Estimates, from a fitted model

ML-estimated thermal conductivity [W/(m K)]:
ErLaLuO14Si4Yb, 3.5
Sc4SeF3, 7.1
NdFe4B3O10, 2.5
Rb2Ga0.1Pd0.9Se2, 0.9
Nb4SnTe4 (Pbam), 1.2
Tb3GaFeSe7, 1.0
Zr1.12Ir0.833Rh0.147Sb0.9, 6.0
BeGeP2, 56